{"compound": "Ce-Pd-Ga compound CePdGa6", "space_group": "P4/mmm, #123", "method": "ML-DFT (r2SCAN)", "formation energy from the elements [eV per atom]": -0.54}
{"compound": "Tl2WO6 (thallium tungsten oxide)", "space_group": "I-43m, #217", "method": "ML-r²SCAN+U", "formation energy from the elements [eV per atom]": -1.34}
{"compound": "TaBeFeB6MoW6", "space_group": "P4mm, #99", "method": "ML-DFT (r2SCAN)", "formation energy from the elements [eV per atom]": -0.37}
{"compound": "Mg6S (magnesium sulfide)", "space_group": "P21/c, #14", "method": "ML-DFT (r2SCAN)", "formation energy from the elements [eV per atom]": -0.34}
{"compound": "Sc2CuTiO6 (scandium copper titanium oxide)", "space_group": "P21/m, #11", "method": "ML-hybrid DFT (HSE06)", "formation energy from the elements [eV per atom]": -2.91}
{"compound": "Ba2O(OH)2", "space_group": "F222", "method": "ML-DFT (r2SCAN)", "formation energy from the elements [eV per atom]": -2.16}
{"compound": "La2Pd4AgSi3", "space_group": "P-4m2", "method": "ML-DFT (r2SCAN)", "formation energy from the elements [eV per atom]": -0.81}
{"compound": "K2AmTe3O12", "space_group": "R-3m", "method": "ML-DFT (r2SCAN)", "formation energy from the elements [eV per atom]": -1.62}